Sn5Th2N2 (I4/mmm), V_Th^× center, Th-rich
functional: ML-DFT-r2SCAN
defect formation enthalpy ΔHf: 5.42 eV

FeAg2GeTe4 (I-42m)
functional: ML-r2SCAN+rVV10
remark: without LO-TO splitting
ω_max(Γ): 218 1/cm

Au2GeTe2S (Cmc21)
functional: ML-r2SCAN+rVV10
formation enthalpy: 0.00 eV per atom

Al alloyed with Ir (T = 700 K)
functional: ML-DFT-r2SCAN
grain boundary segregation free energy: -0.62 eV

BaMnP2O8 (R-3)
functional: ML-r2SCAN+U and HSE06
ε_inf: 3.70

La2O3 (R-3c)
functional: ML-DFT-r2SCAN
orientation-averaged linear expansion coefficient α(300 K): 7.2 ppm/K

TiPbSiO5 (C2/c)
functional: ML-DFT-HSE06
estimated Eg: 3.43 eV

Sn2Ge14S21 (P21/c), Zn_i center
functional: an ML model of the study of a defect (r2SCAN, against HSE06's band edges)
remark: further charges may be stable
ΔEf of the defect at midgap under optimal growth conditions for its formation: 1.80 eV

a-As28S64Te8
functional: ML-DFT-HSE06
remark: a learned potential made the glass
estimated band gap (tail states excluded): 2.38 eV

InLaN2 (P63/mmc)
functional: ML-DFT-HSE06
estimated Eg: 1.82 eV

ZnNb (P4/mmm), (001) surface plane
functional: ML-DFT-r2SCAN
E_surf: 2.15 J/m^2

Nd2VS2 (P4/mbm)
functional: ML-DFT-r2SCAN
Drude plasma energy ħΩ_p: 2.07 eV

Zr7Ti3Sn2O22 (C2)
functional: ML-r2SCANh
ε_inf: 4.89

NaLi2BO3 (P21/c)
functional: ML-DFT-r2SCAN
mh*: 6.2 m₀

ZnSnAg2Sr (I4mm)
functional: ML-DFT-r2SCAN
bulk modulus B0: 57 GPa

MgGe2 (Cmcm)
functional: ML-DFT-r2SCAN
formation enthalpy: 0.03 eV per atom

BiScO3/Ba0.5Sr0.5HfO3 on PbSnO3(001)
functional: an ML model of a dielectric-dependent hybrid + spin-orbit coupling
remark: this method failed a lab check
CBO (Ba0.5Sr0.5HfO3 relative to BiScO3): 1.40 eV

crystalline Mn on amorphous Al2O3
functional: ML-DFT-r2SCAN
remark: a learned potential made the glass
unrelaxed Wad: 2.38 J/m^2

Au2Zn2CaBa3O11 (Cmcm)
functional: ML-DFT-HSE06
estimated Eg: 2.67 eV

BaSn0.5Hf0.5O3/BaSn0.5Zr0.5O3, (001) orientation, at the in-plane lattice constant of SrHfO3
functional: an ML model of a dielectric-dependent hybrid + spin-orbit coupling
remark: this method failed a lab check
CBO (BaZr0.5Sn0.5O3 relative to BaHf0.5Sn0.5O3): 0.05 eV

amorphous 81.7ZnO-15.4P2O5-3In2O3 (mol%)
functional: ML-r2SCAN+rVV10
remark: a learned potential made the glass
material density: 4.64 g/cc

ZnZr2CaO6 (P42/mnm)
functional: ML-DFT-r2SCAN
ε_inf: 4.39

amorphous S78Ge14Ag8 oxide
functional: ML-DFT-r2SCAN
remark: a learned potential made the glass
ε(0): 6.59

BaSr2MgSi2O8 (P-3m1), Ge on Mg's site, in the growth that favours it most
functional: ML-r2SCAN with HSE06 band edges
remark: further charges may be stable
formation energy with the Fermi level at midgap: 1.28 eV

NdCu2Al (Pnma), neutral Cu vacancy, Cu-rich
functional: ML-DFT-r2SCAN
defect formation enthalpy ΔHf: 0.87 eV

Sn2TiSrO7 (C2), for T = 300 K
functional: ML-DFT-r2SCAN
phonon thermal conductivity of the isotopically pure crystal: 2.65 W/(m K)

Cu alloyed with Fe (T = 800 K)
functional: ML-DFT-r2SCAN
grain boundary segregation free energy: -0.14 eV

VMnRu2 (P4/mmm)
functional: ML-DFT-r2SCAN
rigidity modulus: 119 GPa

GaGeS (R-3m), neutral Ge vacancy, Ge-rich
functional: ML-r2SCAN+rVV10
defect formation enthalpy ΔHf: 2.09 eV

a-Si0.59Mg0.41O1.429N0.108
functional: ML-DFT-r2SCAN
remark: a learned potential made the glass
estimated E_gap (incl. tail states): 3.79 eV

amorphous Zn47Ga37Ge16 oxide
functional: ML-r2SCAN+rVV10
remark: a learned potential made the glass
formation energy per atom: -1.78 eV per atom

Fe(110) on PtCoO2(11−20) (delafossite structure)
functional: ML-r2SCAN+rVV10
remark: this method failed a lab check
work of interfacial separation per unit area: 3.50 J/m^2